Er3Si5 on an AlSb (110) substrate; ML-DFT (r2SCAN); interfacial energy σ 0.26 J m-2
triclinic In5Al2GdO12 in P-1, No. 2; ML-r2SCAN, without spin-orbit coupling, over all directions; average electron effective mass 0.32 mₑ
TiW (100) [bcc (100)] on a Lu2Sn2O7 (110) substrate; ML-r2SCAN+rVV10 (remark: this method failed a lab check); work of separation W_sep 2.78 J m-2
Ag4Zn2Ga in Cmmm; ML-DFT (r2SCAN); estimated band gap 0.00 eV
LiTi3AlO8 in R-3m, (01-18) surface; ML-DFT (r2SCAN); E_surf 0.90 J m-2
amorphous aluminum-gallium-arsenic-selenium-sulfur (8 at.% Al, 5 at.% Ga, 8 at.% As, 61 at.% Se and 18 at.% S); ML-r2SCAN+D3 (remark: a learned potential made the glass); form. energy -0.18 eV per atom
trigonal Ba2TlF5 in P-3, No. 147; ML-r2SCAN+rVV10; m_h* 4.4 mₑ
triclinic Rh3ScMg2I3Cl9 in P1, No. 1; ML-r2SCAN+rVV10; bulk modulus B_0 20.4 GPa
As2Te3 in C2/m, Bi on Te's site, in the growth that favours it most; ML-r2SCAN+rVV10 with HSE06 band edges (remark: further charges may be stable); midgap formation energy 0.66 eV
Im-3m W(110) on I4mm BaSrTi2O6(100) [perovskite (110)]; ML-r2SCAN+rVV10 with HSE06 band edges (remark: this method failed a lab check); n-type Schottky barrier 0.09 eV
rhombohedral NbNa2SbO6 in R3, No. 146; ML-DFT (r2SCAN); r2SCAN electronic dielectric constant 3.69
triclinic Ga5Mn3Mg2Li5Te15 in P-1, No. 2; ML-hybrid DFT (HSE06); high-frequency dielectric constant ε_∞ 6.35